These calculated values have been blurred a little, so none is exact

approximate hybrid DFT (HSE06) predicts that a S–S defect pair (S_C–S_C) in diamond (C) (remark: S_C–S_C(+3) may not be converged) has an Ec − ε(3+/2+) of 4.88 eV. approximate hybrid DFT (HSE06) predicts that Ga on Sn's site next to N on O's site in rutile SnO2 [P42/mnm] (remark: Ga_Sn–N_O(+4) may not be converged; Ga_Sn–N_O(+3) has rearranged away from the named sites) has an Ec − ε(4+/3+) of 1.78 eV.